ML estimates for real and hypothetical materials (not simulated directly)

## monoclinic CrCo$_2$O$_6$ (space group No. 12)
ML-r²SCAN results
width of the energy range where the principal components of Re ε differ in sign: 0.00 eV

## tetragonal LaAgGa$_3$ (space group No. 119)
ML-r²SCAN results
width of the energy range where the principal components of Re ε differ in sign: 0.00 eV

## tetragonal ZnNi$_2$Al (space group No. 123)
ML-r²SCAN results
width of the energy range where the principal components of Re ε differ in sign: 0.00 eV

## ScPdAu6 (space group C2/m)
ML-r²SCAN results
width of the energy range where the principal components of Re ε differ in sign: 0.00 eV